Surrogate-model predictions

| crystal | space group | case | theory | remark | result |
|---|---|---|---|---|---|
| wurtzite AlN | - | As on the N sublattice adjacent to Li substituting for Al | surrogate HSE06 | shallow levels aren't counted | position of the +3/+2 level above the VBM 0.94 eV |
| cubic Y2O3 | Ia-3 | one Ag atom in place of a host Y atom with one Fe atom in place of a host Y atom as its nearest neighbour | ML-predicted HSE06 | shallow levels aren't counted | 0/-1 charge-state transition energy above the VBM 1.39 eV |
| β-Si3N4 | - | Fe_i defect paired with B at a site normally held by Si at nearest-neighbour distance | ML-estimated HSE06 | shallow levels aren't counted | thermodynamic charge transition level (+1/0) from the valence band 1.51 eV |
| α-Al2O3 | - | F_O-Fe_i pair | ML-HSE06 | shallow levels aren't counted | transition level for -1/-3 relative to the VBM 8.1 eV |